Within ML-DD-r²SCANH with spin-orbit coupling, tetragonal NaUSbWO8 [I-42d] is found to have a predicted bandgap energy of 3.70 eV. orthorhombic Ba2TeCl2 [Pnma] was studied in ML-DFT-HSE06, where its predicted bandgap energy equals 2.72 eV. monoclinic Si12H8CaN2O6 [P21/c] was studied in ML-DFT-HSE06, where its predicted bandgap energy equals 3.22 eV. C8H14S4 [P-1] was studied in ML-DFT-HSE06, where its predicted bandgap energy equals 4.56 eV. Within ML-DFT-HSE06, orthorhombic AgBeAlTe3 [C2221] is found to have a predicted bandgap energy of 2.39 eV. monoclinic MgBe3S5 [C2] was studied in ML-DFT-HSE06, where its predicted bandgap energy equals 3.20 eV. Within ML-DFT-HSE06, La4MnOS6 [P63mc] is found to have a predicted bandgap energy of 3.10 eV. trigonal Sr3Y2O6 [P-3m1] was studied in ML-DFT-HSE06, where its predicted bandgap energy equals 4.86 eV. Within ML-DFT-HSE06, monoclinic SiP2O7NH3 [C2/c] is found to have a predicted bandgap energy of 7.77 eV. rhombohedral Mg2Zr2GaCoPt2 [R3m] was studied in ML-DFT-HSE06, where its predicted bandgap energy equals 0.15 eV. tetragonal Zr4CuTe3Se8 [P42] was studied in ML-DFT-HSE06, where its predicted bandgap energy equals 0.00 eV. Within ML-DFT-HSE06, Pt2CuAg [R-3m] is found to have a predicted bandgap energy of 0.00 eV. Ca2MnV4Sn8S24 [C2/m] was studied in ML-DD-r²SCANH with spin-orbit coupling, where its predicted bandgap energy equals 1.03 eV. Within ML-DFT-HSE06, monoclinic Lu2MnO5 [C2/m] is found to have a predicted bandgap energy of 3.30 eV. monoclinic Ca3MgF8 [Pc] was studied in ML-DFT-HSE06, where its predicted bandgap energy equals 9.17 eV. monoclinic Fe2O(AsO4) [C2/c] was studied in ML-DFT-HSE06, where its predicted bandgap energy equals 1.14 eV.